Machine-learning estimates, not calculations

Cmcm Pd3Te2(010) on Cmce BaSiN2(010) by estimated r2SCAN+rVV10 (remark: this method failed a lab check: work of separation) -> separation work 1 J/m2
Ibam V6Si5(010) on Fm-3m Pd(111) by estimated r2SCAN+rVV10 -> separation work 4.6 J/m2
anti-ThCr2Si2-type La2BiO2 (103)/hexagonal Na3Sb (10-10) junction by estimated r2SCAN+rVV10 (remark: this method failed a lab check: work of separation) -> separation work 0.6 J/m2
cubic Laves phase YRh2 (110)/cubic InSb (110) junction by estimated r2SCAN+rVV10 (remark: this method failed a lab check: work of separation) -> separation work 2.4 J/m2
Fm-3m NaCl(100) on Pnma PbBi2S4(001) by estimated r2SCAN+rVV10 -> separation work 0.3 J/m2
I4/mcm Co2B(211) on Cc Ga2Se3(010) by estimated r2SCAN+rVV10 (remark: this method failed a lab check: work of separation) -> separation work 1.5 J/m2
tetragonal PtS (110)/orthorhombic Zn2SnO4 (001) [spinel (100)] junction by estimated r2SCAN+rVV10 -> separation work 1.5 J/m2
orthorhombic HfSi (001)/M-GdNbO4 (010) junction by estimated r2SCAN+rVV10 (remark: this method failed a lab check: work of separation) -> separation work 1.3 J/m2
cubic V3Ge (110)/hexagonal Ta2GaC (0001) junction by estimated r2SCAN+rVV10 -> separation work 5 J/m2
rhombohedral NaHoS2 (10-14)/cubic CuCl (110) junction by estimated r2SCAN+rVV10 -> separation work 0.7 J/m2
cubic RbF (100)/tetragonal Th2N2Te (101) junction by estimated r2SCAN+rVV10 -> separation work 0.8 J/m2
Fm-3m Co2MnSi(111) on Cmcm NiB(110) by estimated r2SCAN+rVV10 -> separation work 4.1 J/m2
Pt (001)/Nb2C (01−12) by estimated r2SCAN+rVV10 (remark: this method has passed no lab check, and failed one on pairs that react) -> ideal work of separation (W_sep) 5 J/m2
Pbcn Mo2C(101) on Pmmn Ag3Sn(001) by estimated r2SCAN+rVV10 -> separation work 2.6 J/m2
hexagonal TiSe (10-10)/tetragonal TiAl3 (112) junction by estimated r2SCAN+rVV10 -> separation work 1.5 J/m2
C15 PrPt2 (100)/cubic AuZn (111) junction by estimated r2SCAN+rVV10 -> separation work 2.8 J/m2